Surrogate-model predictions

| Crystal | Space group | System | Functional | Pair binding energy (C_Hf(+3) + Fe_Hf(+1) → C_Hf–Fe_Hf(+4)) [eV] |
|---|---|---|---|---|
| HfO2 | Pca21 | C on Hf's site next to Fe on Hf's site | ML-HSE06 | 0.09 |